Estimates for ideal, clean interfaces

formula & functional & ideal work of separation [J/m²] \\
\hline
I4/mcm Nb5Si3(101) on P63/mmc Zr3Al3C5(0001) & estimated r²SCAN+rVV10 & 2.82 \\
CdCl$_2$(0001)/LaNbO$_4$(22$\bar{1}$) & estimated r²SCAN+rVV10 & 0.55 \\
R-3 BiI3(0001) on Pmn21 Cu2CdSiS4(010) & estimated r²SCAN+rVV10 & 0.24 \\
ZnWO$_4$(110)/c-BN(110) & estimated r²SCAN+rVV10 & 0.85 \\
Cmcm ZrSi2(001) on Fm-3m TiN(100) & estimated r²SCAN+rVV10 & 1.7 \\
Pm-3m TiIr3(110) on Fm-3m Co2FeSi(110) & estimated r²SCAN+rVV10 & 5.26 \\
P63/mmc Zr(10-11) on P-3m1 Ag2F(01-11) & estimated r²SCAN+rVV10 & 3.44 \\
Nb$_3$Au(100)/TaN(10$\bar{1}$0) [P$\bar{6}$2m] & estimated r²SCAN+rVV10 & 5.07 \\
Fd-3m Si(100) on Pm-3m KMgF3(110) & estimated r²SCAN+rVV10 & 1.1 \\
Pm-3m YZn(110) on Pm-3m LaPb3(100) & estimated r²SCAN+rVV10 & 1.88 \\
FePt(001)/V(100) & estimated r²SCAN+rVV10 & 5.26 \\
Pd$_2$B(010)/TiN(100) & estimated r²SCAN+rVV10 & 1.83 \\